Surrogate-model predictions

Q: What does ML-predicted r2SCAN+rVV10 give for CsCl-type PrMg(111) on tetragonal CdAs2(110) (remark: this method failed a lab check: work of separation)?
A: The interface separation energy is 2.12 J/m2.

Q: What does ML-predicted r2SCAN+rVV10 give for CrB-type TaB(111) on tetragonal BaAl2Te4(100) (remark: this method failed a lab check: work of separation)?
A: The interface separation energy is 0.93 J/m2.

Task: estimate the ML-predicted r2SCAN+rVV10 result for Pnma Cr3C(010) on P63/mmc Ti3SiC2(0001).
Answer: interface separation energy 5.93 J/m2

Task: estimate the ML-predicted r2SCAN+rVV10 result for orthorhombic YGe(111) on hexagonal Mo2GaC(0001).
Answer: interface separation energy 3.64 J/m2

Q: What does ML-predicted r2SCAN+rVV10 give for rhombohedral RbLaO2(10-14) on orthorhombic SrBi2Ta2O9(100)?
A: The interface separation energy is 1.4 J/m2.

Task: estimate the ML-predicted r2SCAN+rVV10 result for Be(0001) on B-ended ScB2(11−21) (aluminium diboride structure) (remark: this method has passed no lab check, and failed one on pairs that react).
Answer: work of interfacial separation per unit area 3.71 J/m2

Q: What does ML-predicted r2SCAN+rVV10 give for α-W(110) on tetragonal InGaSb2(100) [zincblende (110)] (remark: this method failed a lab check: work of separation)?
A: The interface separation energy is 2.58 J/m2.

Task: estimate the ML-predicted r2SCAN+rVV10 result for fluorite-type DyH2(110) on cubic RbCl(110) (remark: this method failed a lab check: work of separation).
Answer: interface separation energy 0.39 J/m2

Task: estimate the ML-predicted r2SCAN+rVV10 result for cubic Fe3O4(110) on cubic LaSn3(110).
Answer: interface separation energy 1.44 J/m2

Task: estimate the ML-predicted r2SCAN+rVV10 result for bct In(101) on rhombohedral Bi(01-12).
Answer: interface separation energy 0.75 J/m2

Task: estimate the ML-predicted r2SCAN+rVV10 result for trigonal Ti6O(10-10) on rhombohedral Al2O3(01-12) (remark: this method failed a lab check: work of separation).
Answer: interface separation energy 3.06 J/m2

Task: estimate the ML-predicted r2SCAN+rVV10 result for orthorhombic Cu3Sn(021) on TiSi2(001) [Cmcm].
Answer: interface separation energy 2.31 J/m2

Q: What does ML-predicted r2SCAN+rVV10 give for Fm-3m Ir(111) on P63mc GaN(10-10) (remark: this method failed a lab check: work of separation)?
A: The interface separation energy is 2.58 J/m2.

Task: estimate the ML-predicted r2SCAN+rVV10 result for hexagonal Nb3S4(10-10) on orthorhombic Pb3O4(100) (remark: this method failed a lab check: work of separation).
Answer: interface separation energy 2.71 J/m2

Task: estimate the ML-predicted r2SCAN+rVV10 result for cubic TiRu(110) on TiO2(110) [P4_2/mnm] (remark: this method failed a lab check: work of separation).
Answer: interface separation energy 2.64 J/m2

Q: What does ML-predicted r2SCAN+rVV10 give for hexagonal BaAg5(0001) on tetragonal PbClF(001) (remark: this method failed a lab check: work of separation)?
A: The interface separation energy is 0.57 J/m2.

Q: What does ML-predicted r2SCAN+rVV10 give for hexagonal ZrB2(0001) on tetragonal CuInS2(101) (remark: this method failed a lab check: work of separation)?
A: The interface separation energy is 3.33 J/m2.

Task: estimate the ML-predicted r2SCAN+rVV10 result for Pm-3m NbIr3(111) on P21/m Pt6Si5(001).
Answer: interface separation energy 4.35 J/m2

Task: estimate the ML-predicted r2SCAN+rVV10 result for pyrite CuS2(110) on orthorhombic Sb2Se3(100) (remark: this method failed a lab check: work of separation).
Answer: interface separation energy 0.41 J/m2

Task: estimate the ML-predicted r2SCAN+rVV10 result for orthorhombic PtGe2(110) on cubic ZnGa2O4(110) (remark: this method failed a lab check: work of separation).
Answer: interface separation energy 1.43 J/m2

Task: estimate the ML-predicted r2SCAN+rVV10 result for Fe2P-type Pd2Si(11-21) on hexagonal Tc(10-11).
Answer: interface separation energy 4.21 J/m2

Q: What does ML-predicted r2SCAN+rVV10 give for Pmmn Cu3Sn(021) on Pmmn TaNi3(010)?
A: The interface separation energy is 3.56 J/m2.

Q: What does ML-predicted r2SCAN+rVV10 give for Pa-3 PdAs2(110) on Pm-3m Na3OCl(110) (remark: this method failed a lab check: work of separation)?
A: The interface separation energy is 0.96 J/m2.

Task: estimate the ML-predicted r2SCAN+rVV10 result for orthorhombic perovskite SrRuO3(010) on NiAs-type RhTe(10-10).
Answer: interface separation energy 0.83 J/m2